Output of a DFT surrogate for known or invented materials (not calculations).

crystal  symmetry  method  result
rhombohedral Ca3Ni6PtC2  R3m, no. 160  ML-r²SCAN  Drude plasma energy ħΩ_p 2.17 eV
triclinic Bi20I3ClO28  P-1, no. 2  ML-r2SCANh  total (electronic + ionic) dielectric constant 35.3
cubic Zr3SiO8  P-43m, no. 215  ML-r²SCAN  clamped-ion permittivity ε_∞ computed with the r2SCAN functional 4.70
melt-quenched amorphous Si0.65Ta0.27La0.08O1.824N0.18  -  an ML model of a learned potential  mass density 4.01 g cm⁻³